Predictions of a model fitted to DFT

ML-r2SCAN+rVV10 run on a-Al23.1Mg8Zr4.8Si4O60.2 (remark: a learned potential made the glass) finished: density ρ = 3.37 g/cm^3
ML-r2SCAN+rVV10 run on a-Hf–Na–O–N (30.4 at.% Hf, 10.7 at.% Na, 44.1 at.% O and 14.7 at.% N) (remark: a learned potential made the glass) finished: density ρ = 8.35 g/cm^3
ML-r2SCAN meta-GGA run on FeZrP metallic glass (atomic ratio Fe:Zr:P = 73:14:13) (remark: a learned potential made the glass) finished: density ρ = 7.15 g/cm^3
ML-r2SCAN+rVV10 run on a-Pb24Nb11.8Ti3.5O60.6 (remark: a learned potential made the glass) finished: density ρ = 6.91 g/cm^3
ML-r2SCAN+rVV10 run on a-In24.7Ge7.3La6.6O61.5 (remark: a learned potential made the glass) finished: density ρ = 6.32 g/cm^3
ML-r2SCAN+rVV10 run on a-Al–Zr–O–N (34.3 at.% Al, 6.1 at.% Zr, 51.9 at.% O and 7.8 at.% N) (remark: a learned potential made the glass) finished: density ρ = 3.59 g/cm^3
ML-r2SCAN+rVV10 run on amorphous Sn3Ge3S57Se37 (remark: a learned potential made the glass) finished: density ρ = 3.03 g/cm^3
ML-r2SCAN meta-GGA run on CoNiTiAl metallic glass (atomic ratio Co:Ni:Ti:Al = 58:20:17:5) (remark: a learned potential made the glass) finished: density ρ = 7.81 g/cm^3
ML-r2SCAN+rVV10 run on a-AsTeSe (atomic ratio As:Te:Se = 19:18:63) (remark: a learned potential made the glass) finished: density ρ = 4.66 g/cm^3
ML-r2SCAN+rVV10 run on a-PbTe (atomic ratio Pb:Te = 16:84) (remark: a learned potential made the glass) finished: density ρ = 6.16 g/cm^3
ML-r2SCAN+rVV10 run on amorphous Ge53Te38S9 (remark: a learned potential made the glass) finished: density ρ = 5.24 g/cm^3
ML-r2SCAN meta-GGA run on MoWB metallic glass (atomic ratio Mo:W:B = 41:22:37) (remark: a learned potential made the glass) finished: density ρ = 11.35 g/cm^3
ML-r2SCAN+rVV10 run on a-In13.8Hf13.4Zn8Sn3.1O61.7 (remark: a learned potential made the glass) finished: density ρ = 7.64 g/cm^3
ML-r2SCAN+rVV10 run on a-AgSiSbSe (atomic ratio Ag:Si:Sb:Se = 20:12:24:44) (remark: a learned potential made the glass) finished: density ρ = 5.60 g/cm^3
ML-r2SCAN+rVV10 run on a-Ge10.3Sn10Zn8.6W5.5O65.6 (remark: a learned potential made the glass) finished: density ρ = 5.68 g/cm^3
ML-r2SCAN meta-GGA run on amorphous Y73Ni15Hf12 (remark: a learned potential made the glass) finished: density ρ = 5.73 g/cm^3
ML-r2SCAN+rVV10 run on a-Ti15.9Al13Sc4.3Si2.9O63.8 (remark: a learned potential made the glass) finished: density ρ = 3.52 g/cm^3
ML-r2SCAN+rVV10 run on a-Hf23.4Sc6.5Zr4.5O65.6 (remark: a learned potential made the glass) finished: density ρ = 8.07 g/cm^3
ML-r2SCAN+rVV10 run on amorphous Ti58Al42 oxide (remark: a learned potential made the glass) finished: density ρ = 3.66 g/cm^3
ML-r2SCAN+rVV10 run on amorphous In65Sn20Ti15 oxide (remark: a learned potential made the glass) finished: density ρ = 6.45 g/cm^3
ML-r2SCAN meta-GGA run on AlFeTaB metallic glass (atomic ratio Al:Fe:Ta:B = 54:21:12:13) (remark: a learned potential made the glass) finished: density ρ = 5.99 g/cm^3
ML-r2SCAN+rVV10 run on amorphous Ga18Se54Te28 (remark: a learned potential made the glass) finished: density ρ = 4.96 g/cm^3
ML-r2SCAN+rVV10 run on amorphous Ti83Y13Si4 oxynitride with 72% N (remark: a learned potential made the glass) finished: density ρ = 4.33 g/cm^3
ML-r2SCAN+rVV10 run on amorphous Si84B8Mg8 oxynitride with 74% N (remark: a learned potential made the glass) finished: density ρ = 2.86 g/cm^3
ML-r2SCAN+rVV10 run on amorphous Si43Nb29Ge23Ba5 oxide (remark: a learned potential made the glass) finished: density ρ = 3.34 g/cm^3
ML-r2SCAN+rVV10 run on amorphous Cu73Al23In4 oxynitride with 18% N (remark: a learned potential made the glass) finished: density ρ = 4.92 g/cm^3
ML-r2SCAN+rVV10 run on a-GaSeS (atomic ratio Ga:Se:S = 18:45:37) (remark: a learned potential made the glass) finished: density ρ = 3.63 g/cm^3
ML-r2SCAN meta-GGA run on TaCoHf metallic glass (atomic ratio Ta:Co:Hf = 62:22:16) (remark: a learned potential made the glass) finished: density ρ = 14.95 g/cm^3
ML-r2SCAN meta-GGA run on CoZrB metallic glass (atomic ratio Co:Zr:B = 67:19:14) (remark: a learned potential made the glass) finished: density ρ = 7.98 g/cm^3
ML-r2SCAN+rVV10 run on a-B25.8Hf6.6Nb4.4O63.1 (remark: a learned potential made the glass) finished: density ρ = 3.76 g/cm^3
ML-r2SCAN meta-GGA run on MgBiZr metallic glass (atomic ratio Mg:Bi:Zr = 63:20:17) (remark: a learned potential made the glass) finished: density ρ = 4.49 g/cm^3
ML-r2SCAN+rVV10 run on a-In26.8Sn8.8Ga2.7O61.8 (remark: a learned potential made the glass) finished: density ρ = 6.73 g/cm^3